These calculated values have been blurred a little, so none is exact

| formula | symmetry | case | functional | remark | result |
|---|---|---|---|---|---|
| alpha-Al2O3 | - | nearest-neighbour configuration of substitutional F on the O site and C occupying one O site | approximate HSE06 | C_O–F_O(-1) has rearranged away from the named sites | CBM-referenced depth of ε(-1/-3) -0.05 eV |
| hafnon (HfSiO4) | - | missing Hf atom | approximate HSE06 | the host may rearrange around v_Hf(+1) | distance of the +1/0 level below the conduction band 6.17 eV |
| o-HfO2 | Pca21 | extra H atom between lattice sites next to the Ti-on-Hf substitution | approximate HSE06 | some electrons of Ti_Hf–H_i(-6) may be the host's own; Ti_Hf–H_i(-6) may not be converged | transition level below conduction band (-3/-6) 0.1 eV |
| monoclinic ZrO2 | P21/c | La on the Zr site beside La in place of one Zr atom | approximate HSE06 | the host may rearrange around La_Zr–La_Zr(0) | transition level below conduction band (0/-2) 3.73 eV |
| HfZrO4 | Pc | complex of a C_O substitution and F replacing an O atom, an ordered alloy | approximate HSE06 | - | ε(-1/-2) measured down from the conduction band edge 0.04 eV |
| diamond | - | B on the C sublattice directly beside one B atom in place of a host C atom | approximate HSE06 | - | energy of the -1/-2 transition below the conduction band bottom 2.06 eV |
| wurtzite GaN | P63mc | complex of Be replacing a Ga atom and Ca substituting for Ga | approximate HSE06 | - | transition level below conduction band (-1/-2) 1.67 eV |
| beta-Ga2O3 | C2/m | nearest-neighbour pair of an extra O atom between lattice sites and the Al_Ga substitutional defect | approximate HSE06 | - | transition level below conduction band (+1/0) 3.21 eV |